Within ML-r2SCAN+U, NiSO$_{4}$ (P3$_{1}$21) is found to have a valence-band density-of-states effective mass of 12 m0.

Within ML-r2SCAN+U, Li$_{5}$BiMo$_{3}$F$_{20}$ (P2/m) is found to have a valence-band density-of-states effective mass of 10 m0.

Li$_{2}$CdI$_{4}$ (I-42m) was studied in ML-r2SCAN+rVV10, where its valence-band density-of-states effective mass equals 3.1 m0.

RbCeAgS$_{3}$ (Cmcm) was studied in ML-r2SCAN+rVV10, where its valence-band density-of-states effective mass equals 3.7 m0.

Na4Sc3AsS8 (R-3m) was studied in ML-r²SCAN, where its valence-band density-of-states effective mass equals 3.1 m0.

Cs2CaU2Se7 (I4/mmm) was studied in ML-r2SCAN+U, where its valence-band density-of-states effective mass equals 4 m0.

Cs$_{3}$RbNa$_{4}$Cl$_{8}$ (R-3m) was studied in ML-r2SCAN+rVV10, where its valence-band density-of-states effective mass equals 7 m0.

C$_{10}$H$_{12}$N$_{2}$ (Cc) was studied in ML-r2SCAN+rVV10, where its valence-band density-of-states effective mass equals 8 m0.

Within ML-r²SCAN, TlF$_{3}$ (P2$_{1}$2$_{1}$2$_{1}$) is found to have a valence-band density-of-states effective mass of 13 m0.

Ge$_{3}$WN$_{6}$ (P3m1) was studied in ML-r²SCAN, where its valence-band density-of-states effective mass equals 4 m0.

Within ML-r²SCAN, NaAg$_{2}$Cl$_{3}$ (Pmmn) is found to have a valence-band density-of-states effective mass of 3.4 m0.

Na2ReI6 (P21/c) was studied in ML-r2SCAN+rVV10, where its valence-band density-of-states effective mass equals 3.0 m0.

Within ML-r²SCAN, Rb$_{3}$La(NbO$_{4}$)$_{2}$ (P-3m1) is found to have a valence-band density-of-states effective mass of 14 m0.

P16H8Br2N2 (R3) was studied in ML-r2SCAN+rVV10, where its valence-band density-of-states effective mass equals 5 m0.

CaNd$_{2}$O$_{4}$ (Pnma) was studied in ML-r²SCAN, where its valence-band density-of-states effective mass equals 5 m0.

Within ML-r2SCAN+rVV10, Ba$_{8}$AuAs$_{5}$ (I-4) is found to have a valence-band density-of-states effective mass of 4 m0.

Within ML-r2SCAN+U, SrSWO$_{6}$ (P312) is found to have a valence-band density-of-states effective mass of 9 m0.

LaPaO4 (P2/c) was studied in ML-r²SCAN, where its valence-band density-of-states effective mass equals 3.1 m0.

K2Pd6O13 (C2/m) was studied in ML-r²SCAN, where its valence-band density-of-states effective mass equals 9 m0.

Within ML-r²SCAN, CuLu$_{2}$F$_{8}$ (I-42m) is found to have a valence-band density-of-states effective mass of 15 m0.

Within ML-r²SCAN, Ta$_{3}$V$_{3}$Co$_{2}$Bi$_{2}$Sb$_{4}$Au$_{4}$ (P-1) is found to have a valence-band density-of-states effective mass of 2.8 m0.

Within ML-r2SCAN+U, Gd$_{2}$Co(CrO$_{4}$)$_{2}$(TeO$_{3}$)$_{2}$ (P-1) is found to have a valence-band density-of-states effective mass of 7 m0.

Within ML-r2SCAN+U+rVV10, Ag$_{2}$NiCl$_{4}$ (I4/mmm) is found to have a valence-band density-of-states effective mass of 5 m0.

ordered Ba$_{3}$Sb$_{0.5}$P$_{1.5}$ (R3) was studied in ML-r2SCAN+rVV10, where its valence-band density-of-states effective mass equals 5 m0.

FrH$_{4}$Ta(FrH$_{3}$)O(PO$_{4}$) (P2$_{1}$) was studied in ML-r2SCAN+U+rVV10, where its valence-band density-of-states effective mass equals 9 m0.

Within ML-r2SCAN+rVV10, K$_{4}$Sr$_{5}$Zr$_{2}$Te$_{6}$S$_{5}$ (P4/mmm) is found to have a valence-band density-of-states effective mass of 1.3 m0.

Fr$_{2}$NaIrF$_{6}$ (Fm-3m) was studied in ML-r²SCAN, where its valence-band density-of-states effective mass equals 37 m0.

Within ML-r2SCAN+U, RhV3(AsO4)6 (Pc) is found to have a valence-band density-of-states effective mass of 14 m0.

Within ML-r2SCAN+rVV10, KCsPbTe$_{3}$ (Cmcm) is found to have a valence-band density-of-states effective mass of 1.9 m0.

Within ML-r2SCAN+U, MgIn$_{2}$CrBr$_{6}$ (I4/mmm) is found to have a valence-band density-of-states effective mass of 3.0 m0.

Within ML-r2SCAN+rVV10, C4H8SiO8 (P21/c) is found to have a valence-band density-of-states effective mass of 13 m0.

Sc$_{3}$InB$_{6}$O$_{15}$ (Cmmm) was studied in ML-r2SCAN+rVV10, where its valence-band density-of-states effective mass equals 5 m0.